Learned estimates of DFT results for known or invented materials (not simulated directly).

Task: estimate the ML-r2SCAN and HSE06 result for La15YO24 (C2).
Answer: largest thickness coupling k2 0.02 %

Q: What does ML-r2SCAN+rVV10 and r2SCAN give for TlAg3ZrSe4 (P-43m)?
A: The largest thickness coupling k2 is 1.06 %.

Q: What does ML-r2SCAN meta-GGA give for LiNiIO6 (P312)?
A: The largest thickness coupling k2 is 0.32 %.

Task: estimate the ML-r2SCAN and HSE06 result for CaPdIrO6 (P312).
Answer: largest thickness coupling k2 0.16 %

Q: What does ML-r2SCAN meta-GGA give for ordered Mg0.5Hg0.25Zn0.25Te (I-4)?
A: The largest thickness coupling k2 is 0.19 %.

Q: What does ML-r2SCAN+rVV10 and r2SCAN give for Hg3PS2BrO2 (Cm)?
A: The largest thickness coupling k2 is 4.41 %.

Task: estimate the ML-r2SCAN+U and HSE06 result for ErFe3(AsO3)4 (R32).
Answer: largest thickness coupling k2 1.35 %

Task: estimate the ML-r2SCAN+rVV10 and r2SCAN result for Sr3Te2Se (Cc).
Answer: largest thickness coupling k2 0.75 %

Task: estimate the ML-r2SCAN+rVV10 and r2SCAN result for SrCaCdSbP (Cmc21).
Answer: largest thickness coupling k2 1.45 %

Task: estimate the ML-r2SCAN meta-GGA result for Rb2Al2Si3O10 (Fdd2).
Answer: largest thickness coupling k2 5.80 %

Task: estimate the ML-r2SCAN+rVV10 and r2SCAN result for LiBe2GaTe4 (I-42m).
Answer: largest thickness coupling k2 0.20 %

Task: estimate the ML-r2SCAN+U and HSE06 result for CrCaTiO6 (P42nm).
Answer: largest thickness coupling k2 1.65 %

Task: estimate the ML-r2SCAN meta-GGA result for ordered Zn0.5Cd0.5S (Pmc21).
Answer: largest thickness coupling k2 1.26 %

Task: estimate the ML-r2SCAN+rVV10 and r2SCAN result for In2Ga3As3S3 (Pmm2).
Answer: largest thickness coupling k2 1.06 %

Q: What does ML-r2SCAN meta-GGA give for ordered Mg0.5Hg0.5Te (Cm)?
A: The largest thickness coupling k2 is 0.32 %.

Task: estimate the ML-r2SCAN+rVV10 and r2SCAN result for Al5Sb3Te3 (Pmm2).
Answer: largest thickness coupling k2 0.27 %

Q: What does ML-r2SCAN and PBEsol+U give for Ag4MnGe2S7 (C2)?
A: The largest thickness coupling k2 is 1.31 %.

Task: estimate the ML-r2SCAN+rVV10 and r2SCAN result for KLaSiS4 (P212121).
Answer: largest thickness coupling k2 0.22 %

Task: estimate the ML-r2SCAN meta-GGA result for MgZnS2 (P-4m2).
Answer: largest thickness coupling k2 0.86 %

Task: estimate the ML-r2SCAN meta-GGA result for Mg4Al6O12Se (I-43m).
Answer: largest thickness coupling k2 1.15 %

Q: What does ML-r2SCAN meta-GGA give for GaBP2 (I-42d)?
A: The largest thickness coupling k2 is 0.09 %.

Task: estimate the ML-r2SCAN+rVV10 and HSE06 result for Rb6MnO4 (P63mc).
Answer: largest thickness coupling k2 0.42 %

Task: estimate the ML-r2SCAN+rVV10 and r2SCAN result for AgIn3As2Te2 (P-4m2).
Answer: largest thickness coupling k2 0.00 %

Q: What does ML-r2SCAN meta-GGA give for ordered YAl0.5Ga0.5SiO5 (P31)?
A: The largest thickness coupling k2 is 0.35 %.

Task: estimate the ML-r2SCAN meta-GGA result for GaB(PO4)2 (C2).
Answer: largest thickness coupling k2 1.36 %

Task: estimate the ML-r2SCAN meta-GGA result for ordered Zn0.5Hg0.5S (R3m).
Answer: largest thickness coupling k2 1.88 %

Task: estimate the ML-r2SCAN meta-GGA result for CaMgO2 (Pna21).
Answer: largest thickness coupling k2 25.63 %

Task: estimate the ML-r2SCAN meta-GGA result for ZnCrNi5OsO11 (P1).
Answer: largest thickness coupling k2 1.39 %

Q: What does ML-r2SCAN meta-GGA give for BaHfOS2 (P212121)?
A: The largest thickness coupling k2 is 0.11 %.

Task: estimate the ML-r2SCAN+U and HSE06 result for SrMgNiWO6 (Pc).
Answer: largest thickness coupling k2 0.90 %

Task: estimate the ML-r2SCAN and HSE06 result for BaZnSb2O5 (P4mm).
Answer: largest thickness coupling k2 5.72 %

Q: What does ML-r2SCAN meta-GGA give for TaOF3 (P212121)?
A: The largest thickness coupling k2 is 0.70 %.